Machine-learning estimates, not calculations

| Formula | Symmetry | Case | Functional | Remark | Result |
|---|---|---|---|---|---|
| alpha-Al2O3 | - | S_O-Cl_i pair | estimated HSE06 | shallow levels aren't counted | E(+5/+3) − E_VBM 0.11 eV |
| β-Ga2O3 | - | complex of molybdenum at a gallium site and the oxygen vacancy | surrogate HSE06 | shallow levels aren't counted | (+2/+1) level measured from the valence band maximum 2.34 eV |
| rock-salt MgO | - | Mn atom occupying a Mg site paired with Sb substituting for Mg | estimated HSE06 | shallow levels aren't counted | +1/0 transition level relative to the CBM (downward) 1.49 eV |
| 4H-SiC | P63mc | I substituting for Si directly beside the Si_i defect | surrogate HSE06 | - | E_B (neutral) 2.61 eV |
| LiTaO3 | - | O-site S with an adjacent O vacancy, q = +2, rhombohedral | ML-estimated HSE06 | - | migration barrier 2.02 eV |
| bixbyite In2O3 | Ia-3 | S atom occupying an O site beside C replacing an O atom | ML-HSE06 | - | binding energy, neutral complex from neutral partners 0.86 eV |
| wurtzite ZnO | - | Ag_Zn-Cu_Zn pair | estimated HSE06 | - | binding energy (positive if they attract) (Ag_Zn(0) + Cu_Zn(0) → Ag_Zn–Cu_Zn(0)) 0.26 eV |
| anatase (TiO2) | - | nearest-neighbor pair of zirconium in place of one titanium atom and carbon in place of one oxygen atom | ML-HSE06 | - | binding energy, neutral complex from neutral partners -0.14 eV |
| monoclinic ZrO2 | - | pair made of substitutional indium on the zirconium site and the vanadium interstitial | estimated HSE06 | - | E_b (positive if bound) for (In_Zr-vanadium_i)^{0} formed from In_Zr^{-1} + vanadium_i^{+1} 0.52 eV |
| HfO2 | Pca21 | Pd interstitial carrying total charge +3, polar orthorhombic | surrogate HSE06 | - | migration barrier 2.74 eV |
| silicon | - | Ag on Si's site next to Sb on Si's site | surrogate HSE06 | - | binding energy (positive if they attract) (between neutral defects) 1.12 eV |
| ceria (CeO2) | Fm-3m | extra N atom between lattice sites and Ge on the Ce sublattice on neighbouring sites | ML-HSE06 | - | binding energy (positive if they attract) (Ge_Ce(0) + N_i(-1) → Ge_Ce–N_i(-1)) 0.96 eV |